{"compound": "monoclinic Mo16NiMg7O32", "space_group": "C2", "method": "ML-r2SCAN+U", "shear modulus [GPa]": 42.4}
{"compound": "orthorhombic Sn4AgCa", "space_group": "Cmcm", "method": "ML-r2SCAN+rVV10", "shear modulus [GPa]": 13.8}